Machine-learning estimates, not calculations

[surrogate HSE06] monoclinic HfO2 [P21/c], Se on O's site next to interstitial K: binding energy (Se_O^{2+} + K_i^{1+} -> (Se_O–K_i)^{3+}, isolated defects minus complex) = -0.16 eV
[estimated HSE06] zinc-blende silicon carbide, gold–boron defect pair (Au_Si–B_C): binding energy (Au_Si^{0} + B_C^{0} -> (Au_Si–B_C)^{0}, isolated defects minus complex) = 1.76 eV